ML estimates for known or invented materials.

formula, method, ρ [g/cc]
amorphous La55Si31Ta14 oxide, an ML model of a learned potential, 5.55
amorphous As13Ge8Si4Te75, an ML model of a learned potential, 5.35
melt-quenched amorphous Ga11Ge39As7Te25S18 (at.%), an ML model of a learned potential, 4.74
melt-quenched amorphous Ga11Ge31Te46Se12 (at.%), an ML model of a learned potential, 5.18
amorphous Y46Sc30Mg24 oxide, an ML model of a learned potential, 4.32
melt-quenched amorphous Se24S76 (at.%), an ML model of a learned potential, 2.51
melt-quenched amorphous Ge56S44 (at.%), an ML model of a learned potential, 3.74
amorphous Sc38Si35Sr21Ti6 oxide, an ML model of a learned potential, 3.44
melt-quenched amorphous (GeO2)0.974(Y2O3)0.026, an ML model of a learned potential, 3.25
melt-quenched amorphous Sr0.45Si0.41La0.14O1.02N0.31, an ML model of a learned potential, 4.17
melt-quenched amorphous Si12Sb10Te78 (at.%), an ML model of a learned potential, 5.35
melt-quenched amorphous Ge16As45Te6Se33 (at.%), an ML model of a learned potential, 4.46
melt-quenched amorphous Ga26As9Se65 (at.%), an ML model of a learned potential, 4.47
melt-quenched amorphous Ge39Si11Se50 (at.%), an ML model of a learned potential, 4.26
melt-quenched amorphous Si0.5Y0.44Sc0.06O1.13N0.42, an ML model of a learned potential, 3.99
melt-quenched amorphous Al0.51Si0.49O1.52N0.15, an ML model of a learned potential, 2.60
melt-quenched amorphous Ge17Si2Se81 (at.%), an ML model of a learned potential, 3.92
melt-quenched amorphous (SiO2)0.81(MgO)0.19, an ML model of a learned potential, 2.29
amorphous Sb57Ta43 oxynitride with 40% N, an ML model of a learned potential, 6.09
melt-quenched amorphous Si0.45Mg0.42Ta0.13O1.04N0.4, an ML model of a learned potential, 3.74
melt-quenched amorphous Si0.57Ba0.33Ta0.1O0.95N0.51, an ML model of a learned potential, 4.24
amorphous Se58Mg42 oxynitride with 30% N, an ML model of a learned potential, 3.71
melt-quenched amorphous Si11As41Se48 (at.%), an ML model of a learned potential, 3.88
melt-quenched amorphous Ge63Se37 (at.%), an ML model of a learned potential, 4.72
melt-quenched amorphous Ge19As26Se4S51 (at.%), an ML model of a learned potential, 3.07
melt-quenched amorphous Ga12Ge52S36 (at.%), an ML model of a learned potential, 4.04
amorphous La44Y34Si22 oxide, an ML model of a learned potential, 5.19
amorphous Sb30Si20Ge13S37, an ML model of a learned potential, 3.54
melt-quenched amorphous Si0.8Y0.2O1.36N0.36, an ML model of a learned potential, 3.03
amorphous As19Ge17Si21S36Se7, an ML model of a learned potential, 2.92
melt-quenched amorphous Al11As60Se17S12 (at.%), an ML model of a learned potential, 4.11
amorphous As27Sb34Se39, an ML model of a learned potential, 5.15